Machine-learning estimates, not calculations

| Formula | Space group | Case | Method | Remark | Result |
|---|---|---|---|---|---|
| tetragonal HfSiO$_4$ | #141 | substitutional Y impurity at the Hf site next to a substitutional Mg impurity at the Si site (Y$_{\mathrm{Hf}}$–Mg$_{\mathrm{Si}}$) | surrogate DFT-HSE06 | shallow levels aren't counted | (0/−1) CTL above the VBM 0.96 eV |
| corundum (Al$_2$O$_3$) | - | H at an interstitial site next to a substitutional Lu impurity at the Al site (H$_{\mathrm{i}}$–Lu$_{\mathrm{Al}}$) | ML-predicted DFT-HSE06 | shallow levels aren't counted | (+1/−1) CTL above the VBM 5.33 eV |
| monoclinic HfZrO$_4$ | #7 | Be at an interstitial site next to a substitutional Ba impurity at the Hf site (Be$_{\mathrm{i}}$–Ba$_{\mathrm{Hf}}$), an ordered alloy | ML-predicted DFT-HSE06 | shallow levels aren't counted | (+2/0) CTL above the VBM 1.18 eV |
| 4H-SiC | #186 | Li at an interstitial site next to a substitutional P impurity at the Si site (Li$_{\mathrm{i}}$–P$_{\mathrm{Si}}$) | ML-predicted DFT-HSE06 | shallow levels aren't counted | (+2/0) CTL above the VBM 2.4 eV |
| diamond-cubic Ge | Fd-3m | vacancy of Ge next to interstitial N | estimated DFT-HSE06 | shallow levels aren't counted | (+1/0) CTL above the VBM 0.04 eV |
| α-GaN | - | substitutional P impurity at the Ga site next to a substitutional Mn impurity at the Ga site (P$_{\mathrm{Ga}}$–Mn$_{\mathrm{Ga}}$) | ML-estimated DFT-HSE06 | shallow levels aren't counted | (+2/+1) CTL above the VBM 0.74 eV |
| wurtzite AlN | P63mc | Na on Al's site next to Si on N's site | ML-DFT-HSE06 | shallow levels aren't counted | (+2/+1) CTL above the VBM 2.02 eV |
| monoclinic Ga$_2$O$_3$ | - | F at an interstitial site next to a substitutional Nb impurity at the Ga site (F$_{\mathrm{i}}$–Nb$_{\mathrm{Ga}}$) | ML-estimated DFT-HSE06 | shallow levels aren't counted | (+2/+1) CTL above the VBM 0.37 eV |
| diamond (C) | - | F at an interstitial site next to Cu at an interstitial site (F$_{\mathrm{i}}$–Cu$_{\mathrm{i}}$) | ML-predicted DFT-HSE06 | shallow levels aren't counted | (0/−1) CTL above the VBM 4.5 eV |
| rutile GeO$_2$ | #136 | Ge vacancy next to a substitutional Cl impurity at the O site (V$_{\mathrm{Ge}}$–Cl$_{\mathrm{O}}$) | ML-predicted DFT-HSE06 | shallow levels aren't counted | (+2/+1) CTL above the VBM 0.18 eV |
| rutile SnO$_2$ | #136 | substitutional I impurity at the O site next to a substitutional As impurity at the Sn site (I$_{\mathrm{O}}$–As$_{\mathrm{Sn}}$) | surrogate DFT-HSE06 | shallow levels aren't counted | (+4/+2) CTL above the VBM 0.08 eV |
| zircon (ZrSiO$_4$) | - | substitutional In impurity at the Si site next to a substitutional C impurity at the Zr site (In$_{\mathrm{Si}}$–C$_{\mathrm{Zr}}$) | estimated DFT-HSE06 | shallow levels aren't counted | (0/−1) CTL above the VBM 1.22 eV |
| β-Si3N4 | P63/m | Al on Si's site next to Cd on Si's site | surrogate DFT-HSE06 | shallow levels aren't counted | (−1/−2) CTL above the VBM 1.43 eV |
| α-quartz SiO$_2$ | #154 | Na at an interstitial site next to K at an interstitial site (Na$_{\mathrm{i}}$–K$_{\mathrm{i}}$) | estimated DFT-HSE06 | shallow levels aren't counted | (+2/0) CTL above the VBM 5.13 eV |
| zinc-blende ZnSe | - | C at an interstitial site next to a substitutional Mo impurity at the Zn site (C$_{\mathrm{i}}$–Mo$_{\mathrm{Zn}}$) | surrogate DFT-HSE06 | shallow levels aren't counted | (+2/+1) CTL above the VBM 0.45 eV |
| ferroelectric orthorhombic HfO$_2$ | - | Cu at an interstitial site next to a substitutional Ta impurity at the Hf site (Cu$_{\mathrm{i}}$–Ta$_{\mathrm{Hf}}$) | ML-predicted DFT-HSE06 | shallow levels aren't counted | (+3/+2) CTL above the VBM 2.04 eV |